Rough figures, taken from calculations and perturbed at random

At the approximate hybrid DFT (HSE06) level, migration of the vanadium interstitial in zinc-blende GaP (q=+2, unpaired electrons: 3) shows a migration barrier (in all three dimensions) of 1.5 eV. At the approximate HSE06 level, N on O's site next to interstitial F in monoclinic HfO2 (remark: N_O–F_i(0) can rearrange into a lower defect; N_O–F_i can rearrange into a lower defect; F_i can rearrange into a lower defect) shows a binding energy (positive if they attract) (N_O(+1) + F_i(-1) → N_O–F_i(0)) of 1.52 eV.